# Approximate values from a learned model for possibly hypothetical materials

Task: estimate the ML-r2SCAN result for orthorhombic Cs$_{2}$AgVO$_{4}$ (Cmc2$_{1}$).
Answer: maximum longitudinal piezoelectric coefficient e$_{33}$* 0.11 C m⁻²

Q: What does ML-r2SCAN give for rhombohedral K$_{3}$Al$_{4}$CdSb$_{7}$Se$_{7}$ (R3m)?
A: The maximum longitudinal piezoelectric coefficient e$_{33}$* is 0.20 C m⁻².

Q: What does ML-r2SCAN+rVV10 and r2SCAN give for orthorhombic ZnCd$_{2}$SeS$_{2}$ (Cmc2$_{1}$)?
A: The maximum longitudinal piezoelectric coefficient e$_{33}$* is 0.36 C m⁻².

Q: What does ML-r2SCAN+rVV10 and r2SCAN give for NbOI2 (C2)?
A: The maximum longitudinal piezoelectric coefficient e$_{33}$* is 3.53 C m⁻².

Q: What does ML-r2SCAN give for tetragonal AgMg$_{2}$GaO$_{4}$ (I$\bar{4}$2m)?
A: The maximum longitudinal piezoelectric coefficient e$_{33}$* is 0.51 C m⁻².

Task: estimate the ML-r2SCAN+U result for hexagonal Ca$_{2}$W$_{3}$O$_{8}$ (P6$_{3}$mc).
Answer: maximum longitudinal piezoelectric coefficient e$_{33}$* 0.45 C m⁻²

Q: What does ML-r2SCAN give for orthorhombic ordered Cd$_{0.5}$Zn$_{0.5}$O (Pna2$_{1}$)?
A: The maximum longitudinal piezoelectric coefficient e$_{33}$* is 1.49 C m⁻².

Task: estimate the ML-r2SCAN result for rhombohedral Ag$_{3}$TeI (R3).
Answer: maximum longitudinal piezoelectric coefficient e$_{33}$* 0.36 C m⁻²

Task: estimate the ML-r2SCAN result for half-Heusler DyPtSb.
Answer: maximum longitudinal piezoelectric coefficient e$_{33}$* 0.39 C m⁻²

Q: What does ML-r2SCAN give for Cd3PS4Br (P63mc)?
A: The maximum longitudinal piezoelectric coefficient e$_{33}$* is 0.42 C m⁻².

Task: estimate the ML-r2SCAN+rVV10 and r2SCAN result for cubic ordered Mg$_{0.875}$Zn$_{0.125}$Te (F$\bar{4}$3m).
Answer: maximum longitudinal piezoelectric coefficient e$_{33}$* 0.14 C m⁻²

Q: What does ML-r2SCAN and HSE06 give for hexagonal CaCoOSe (P6$_{3}$mc)?
A: The maximum longitudinal piezoelectric coefficient e$_{33}$* is 0.32 C m⁻².

Q: What does ML-r2SCAN give for gamma-silver sulfide iodide?
A: The maximum longitudinal piezoelectric coefficient e$_{33}$* is 0.36 C m⁻².

Q: What does ML-r2SCAN+rVV10 and r2SCAN give for NO3I (P212121)?
A: The maximum longitudinal piezoelectric coefficient e$_{33}$* is 0.17 C m⁻².

Task: estimate the ML-r2SCAN+U and HSE06 result for monoclinic La$_{3}$CoO$_{6}$ (Pc).
Answer: maximum longitudinal piezoelectric coefficient e$_{33}$* 0.62 C m⁻²

Task: estimate the ML-r2SCAN result for Li2UTeO7 (Ama2).
Answer: maximum longitudinal piezoelectric coefficient e$_{33}$* 0.43 C m⁻²

Task: estimate the ML-r2SCAN+rVV10 and r2SCAN result for rhombohedral CdGa$_{4}$P$_{4}$S (R3m).
Answer: maximum longitudinal piezoelectric coefficient e$_{33}$* 0.11 C m⁻²

Task: estimate the ML-r2SCAN result for trigonal GeW$_{18}$S$_{35}$ (P3m1).
Answer: maximum longitudinal piezoelectric coefficient e$_{33}$* 0.08 C m⁻²

Q: What does ML-r2SCAN give for tetragonal CsMg$_{2}$AlSb$_{4}$ (I$\bar{4}$2m)?
A: The maximum longitudinal piezoelectric coefficient e$_{33}$* is 0.11 C m⁻².

Q: What does ML-r2SCAN+U give for hexagonal Mg$_{2}$Mn$_{3}$O$_{8}$ (P6$_{3}$mc)?
A: The maximum longitudinal piezoelectric coefficient e$_{33}$* is 0.32 C m⁻².

Task: estimate the ML-r2SCAN result for tetragonal Sr$_{2}$GeAs$_{4}$ (I$\bar{4}$2d).
Answer: maximum longitudinal piezoelectric coefficient e$_{33}$* 0.31 C m⁻²

Task: estimate the ML-r2SCAN and HSE06 result for Cu2Sc2O5 (Pna21).
Answer: maximum longitudinal piezoelectric coefficient e$_{33}$* 0.07 C m⁻²

Q: What does ML-r2SCAN give for Cd3SeS2 (Cc)?
A: The maximum longitudinal piezoelectric coefficient e$_{33}$* is 0.33 C m⁻².

Q: What does ML-r2SCAN give for orthorhombic ordered Mg$_{0.5}$Zn$_{0.25}$Cd$_{0.25}$S (Pmc2$_{1}$)?
A: The maximum longitudinal piezoelectric coefficient e$_{33}$* is 0.42 C m⁻².